Within ML-r²SCAN+rVV10 with HSE06 band edges, the ML MoS2/Zn(0001) interface (remark: this method failed a lab check) is found to have an n-type SBH of 0.4 eV. Within ML-r²SCAN+rVV10 with HSE06 band edges, the ML SnS2/Mg(0001) interface (remark: this method failed a lab check) is found to have an n-type SBH of 0.5 eV. the ML SnS2/Ru(0001) interface was studied in ML-r²SCAN+rVV10 with HSE06 band edges (remark: this method failed a lab check), where its n-type SBH equals 0.8 eV. monolayer Sb2Te3 on Ti2CCl2 was studied in ML-r²SCAN+rVV10 with HSE06 band edges (remark: this method failed a lab check), where its n-type SBH equals 0.2 eV. Within ML-r²SCAN+rVV10 with HSE06 band edges, monolayer h-BN on Re(10-10) (remark: this method failed a lab check) is found to have an n-type SBH of 2.4 eV. the ML GaSe/PtTe2 interface was studied in ML-r²SCAN+rVV10 with HSE06 band edges (remark: this method failed a lab check), where its n-type SBH equals 1.0 eV. the ML SnSe2/CoSi2(110) interface was studied in ML-r²SCAN+rVV10 with HSE06 band edges (remark: this method failed a lab check), where its n-type SBH equals 0.3 eV. Within ML-r²SCAN+rVV10 with HSE06 band edges, the ML α-In2Se3 (tetrahedral In down)/Os(10-10) interface (remark: this method failed a lab check) is found to have an n-type SBH of 0.2 eV. the ML SnO/VS2 interface was studied in ML-r²SCAN+rVV10 with HSE06 band edges (remark: this method failed a lab check), where its n-type SBH equals 3.0 eV. Within ML-r²SCAN+rVV10 with HSE06 band edges, the ML SnO/Re(0001) interface (remark: this method failed a lab check) is found to have an n-type SBH of 1.6 eV. Within ML-r²SCAN+rVV10 with HSE06 band edges, the ML InSe/Ag(110) interface (remark: this method failed a lab check) is found to have an n-type SBH of 0.1 eV. Within ML-r²SCAN+rVV10 with HSE06 band edges, the ML α-In2Se3 (tetrahedral In down)/Ru(10-10) interface (remark: this method failed a lab check) is found to have an n-type SBH of 0.2 eV. the ML WSSe (S side down)/Td-WTe2 interface was studied in ML-r²SCAN+rVV10 with HSE06 band edges (remark: this method failed a lab check), where its n-type SBH equals 0.6 eV. Within ML-r²SCAN+rVV10 with HSE06 band edges, the ML MoTe2/Ta(100) interface (remark: this method failed a lab check) is found to have an n-type SBH of 0.7 eV. Within ML-r²SCAN+rVV10 with HSE06 band edges, monolayer WSSe (S side down) on TaN(100) (remark: this method failed a lab check) is found to have an n-type SBH of 0.4 eV. monolayer ZrS2 on Ir(100) was studied in ML-r²SCAN+rVV10 with HSE06 band edges (remark: this method failed a lab check), where its n-type SBH equals 0.7 eV. monolayer antimonene on Mo(100) was studied in ML-r²SCAN+rVV10 with HSE06 band edges (remark: this method failed a lab check), where its n-type SBH equals 1.1 eV. Within ML-r²SCAN+rVV10 with HSE06 band edges, the ML Sb2Te3/RhTe2 interface (remark: this method failed a lab check) is found to have an n-type SBH of 0.2 eV. Within ML-r²SCAN+rVV10 with HSE06 band edges, the ML HfS2/Hf(0001) interface (remark: this method failed a lab check) is found to have an n-type SBH of 0.4 eV. the ML h-BN/Ti3C2Cl2 interface was studied in ML-r²SCAN+rVV10 with HSE06 band edges (remark: this method failed a lab check), where its n-type SBH equals 3.6 eV. the ML MoS2/TiN(100) interface was studied in ML-r²SCAN+rVV10 with HSE06 band edges (remark: this method failed a lab check), where its n-type SBH equals 0.1 eV. the ML PtSe2/Td-MoTe2 interface was studied in ML-r²SCAN+rVV10 with HSE06 band edges (remark: this method failed a lab check), where its n-type SBH equals 0.8 eV. the ML MoSe2/Td-WTe2 interface was studied in ML-r²SCAN+rVV10 with HSE06 band edges (remark: this method failed a lab check), where its n-type SBH equals 0.8 eV. the ML phosphorene/Pd(111) interface was studied in ML-r²SCAN+rVV10 with HSE06 band edges (remark: this method failed a lab check), where its n-type SBH equals 0.5 eV. Within ML-r²SCAN+rVV10 with HSE06 band edges, the ML Bi2Te3/AuAl2(111) interface (remark: this method failed a lab check) is found to have an n-type SBH of -0.9 eV. Within ML-r²SCAN+rVV10 with HSE06 band edges, monolayer Bi2Se3 on TaC(100) (remark: this method failed a lab check) is found to have an n-type SBH of -0.9 eV. the ML phosphorene/Cu3Au(111) interface was studied in ML-r²SCAN+rVV10 with HSE06 band edges (remark: this method failed a lab check), where its n-type SBH equals 0.5 eV. the ML PdSe2/ZrN(100) interface was studied in ML-r²SCAN+rVV10 with HSE06 band edges (remark: this method failed a lab check), where its n-type SBH equals 0.9 eV. Within ML-r²SCAN+rVV10 with HSE06 band edges, the ML GeSe/PtTe interface (remark: this method failed a lab check) is found to have an n-type SBH of 1.4 eV. the ML arsenene/IrO2(110) interface was studied in ML-r²SCAN+rVV10 with HSE06 band edges (remark: this method failed a lab check), where its n-type SBH equals 0.7 eV. monolayer h-BN on Cu3Au(111) was studied in ML-r²SCAN+rVV10 with HSE06 band edges (remark: this method failed a lab check), where its n-type SBH equals 3.3 eV. monolayer SnSe2 on CoSi2(111) was studied in ML-r²SCAN+rVV10 with HSE06 band edges (remark: this method failed a lab check), where its n-type SBH equals 0.0 eV.